These calculated values have been blurred a little, so none is exact

The Ge_Zr-Nb_Zr pair in monoclinic ZrO2 in P21/c was studied in approximate HSE06, where its transition level above valence band (+2/+1) equals 0.6 eV.
Ga on the Al sublattice and a single Ge atom replacing Al side by side in sapphire (Al2O3) was studied in approximate HSE06, where its ε(+1/-1) referenced to the valence band edge equals 5.91 eV.
A Sb atom occupying a Si site beside Bi replacing a Si atom in Si-I was studied in approximate HSE06, where its thermodynamic charge transition level (+1/0) from the valence band equals 0.92 eV.
Within approximate HSE06, substitutional hafnium on the lanthanum sublattice paired with a missing oxygen atom in A-type La2O3 is found to have a stabilization energy of the pair in Hf_La(-1) + v_O(-2) → Hf_La–v_O(-3) of 0.93 eV.
Within approximate HSE06, Ti replacing a Hf atom next to interstitial N in monoclinic HfO2 in P21/c (remark: Ti_Hf–N_i(+5) may not be converged; Ti_Hf–N_i can rearrange into a lower defect) is found to have a thermodynamic +5/+3 level above the valence band of 0.21 eV.
Mobile interstitial As, q = +1 in BN (hexagonal, unpaired electrons: 2) was studied in approximate r2SCAN, where its kinetic barrier to long-range diffusion (within the (0 0 1) plane) equals 0.78 eV.
B on Si's site next to interstitial Cu in α-quartz SiO2 was studied in approximate HSE06, where its binding energy associated with B_Si(-1) + Cu_i(+1) → B_Si–Cu_i(0) equals 1.29 eV.
A nearest-neighbor pair of Ga at a Hf site and Al at a Hf site in Hf0.5Zr0.5O2 in hafnia's polar orthorhombic form, with Hf and Zr in alternate (001) planes was studied in approximate HSE06 (remark: the host may rearrange around Al_Hf–Ga_Hf(0)), where its binding energy of the neutral pair equals 1.33 eV.
Within approximate HSE06, the Al_Zn-N_Te complex in zinc-blende ZnTe (remark: at or just beyond a band edge in HSE06) is found to have a transition level above valence band (0/-1) of 2.24 eV.
Within approximate HSE06, a nearest-neighbor pair of an oxygen vacancy and a vacancy on the oxygen site in bixbyite Sc2O3 is found to have a binding energy (positive if they attract) (between neutral defects) of 0.38 eV.
The interstitial He atom in Pt (fcc) was studied in approximate r2SCAN, where its diffusion barrier (in all three dimensions) equals 0.3 eV.
A nearest-neighbor pair of a V_Si vacancy and Ti in place of one Si atom in 4H-SiC was studied in approximate HSE06 (remark: Ti_Si–v_Si(-1) can rearrange into a lower defect; Ti_Si–v_Si can rearrange into a lower defect), where its ε(-1/-2) − E_V equals 2.31 eV.
The 0 state of Ge in interstitial configuration in MoS2 (bulk 2H) was studied in approximate HSE06 (remark: r2SCAN's barrier changed by -0.16 eV from the smaller supercell to the larger, so it may not be converged in the cell's size), where its migration energy (within the (0 0 1) plane) equals 0.52 eV.
Ge on interstitial sites [+4] in Y3Al5O12 (garnet) was studied in approximate HSE06 (remark: r2SCAN's barrier changed by -0.59 eV from the smaller supercell to the larger, so it may not be converged in the cell's size; In r2SCAN a form with the displaced host atom further from the guest, or the host further rearranged, lies up to 0.6 eV below the lowest compact form), where its long-range migration barrier (in all three dimensions) equals 1.52 eV.
Within approximate HSE06, a vacancy on the Zn sublattice adjacent to the Ga-on-Zn substitution in InGaZnO4 in P2/m (an ordered alloy) is found to have a binding energy (attraction positive) for Ga_Zn(+1) + v_Zn(-2) → Ga_Zn–v_Zn(-1) of 1.15 eV.
The 1NN complex of a single Sc atom replacing Ti with a single Mg atom replacing Ti in tetragonal SrTiO3 was studied in approximate HSE06 (remark: sensitive to the host's soft mode; the perfect host can distort, which the reference lacks; Mg_Ti–Sc_Ti(-1) has rearranged away from the named sites; the host may rearrange around Mg_Ti–Sc_Ti(-1)), where its transition level for -1/-3 relative to the VBM equals 0.26 eV.
Within approximate HSE06, a complex of substitutional calcium on the lanthanum sublattice and a vacancy on the oxygen site in rhombohedral LaAlO3 is found to have a pair binding energy (Ca_La(-1) + v_O(+1) → Ca_La–v_O(0)) of 0.16 eV.
Within approximate HSE06, one N atom in place of a host O atom as a nearest neighbour of a single Ag atom replacing Zn in wurtzite ZnO is found to have a charge transition level (+3/+2) below the conduction band minimum of 2.31 eV.
Within approximate HSE06, a nearest-neighbor pair of a Mg vacancy and substitutional N on the O sublattice in B1 MgO (remark: N_O–v_Mg can rearrange into a lower defect) is found to have a transition level above valence band (-1/-2) of 2.04 eV.
Within approximate r2SCAN, the +5 state of mobile interstitial P in GeO2 in P3121 (α-quartz) is found to have a migration barrier (along [0 0 1]) of 2.54 eV.
Within approximate r2SCAN, S(i)(0) in zinc-blende AlAs is found to have a migration energy (in all three dimensions) of 1.19 eV.
The Be_Ga-V_Ga complex in β-Ga2O3 was studied in approximate HSE06 (remark: Be_Ga–v_Ga(+1) can rearrange into a lower defect; a lower state of Be_Ga–v_Ga(+1) may be missing; Be_Ga–v_Ga(0) can rearrange into a lower defect; Be_Ga–v_Ga can rearrange into a lower defect), where its location of ε(+1/0) above the valence band edge equals 1.65 eV.
Within approximate HSE06, Te on As's site next to interstitial H in CuAu-I ordered InGaAs2 in P-4m2 (an ordered alloy) (remark: the host may rearrange around Te_As–H_i(0)) is found to have a pair binding energy at total charge 0 of 0.91 eV.
Within approximate HSE06, the 1NN complex of a single N atom replacing O with substitutional Cl on the O site in cuprite Cu2O (remark: Cl_O–N_O(-1) has rearranged away from the named sites; Cl_O–N_O can rearrange into a lower defect; the host may rearrange around Cl_O(-1)) is found to have a binding energy (Fermi level at the conduction band's bottom) of -0.21 eV.